Surrogate-model predictions for possibly hypothetical materials (not first-principles results)

formula; method; remark; unrelaxed work of separation [J/m²]
Ir3Cd on amorphous ZrO2; ML-r2SCAN meta-GGA; a learned potential made the glass; 1.27
crystalline Pt3W/ZrO2 interface; ML-r2SCAN meta-GGA; a learned potential made the glass; 2.52
Ca3Zn on amorphous Al2O3; ML-r2SCAN meta-GGA; a learned potential made the glass; 2.77
crystalline Ta3Ni/Al2O3 interface, with 2 interfacial O atoms per nm²; ML-r2SCAN meta-GGA; a learned potential made the glass; 2.94